At the ML-HSE06 with spin–orbit coupling level, the junction between InGaSb (In content 12.5%) and InP, strained to GaSb (001) (remark: this method failed a lab check) shows an Ec(InP) - Ec(In0.125Ga0.875Sb) of -0.35 eV. According to ML-HSE06 with spin–orbit coupling, In0.1875Ga0.8125Sb/In0.5625Al0.4375Sb on In0.25Al0.75Sb(001) (remark: this method failed a lab check) has an Ec(In0.5625Al0.4375Sb) - Ec(In0.1875Ga0.8125Sb) of 0.54 eV.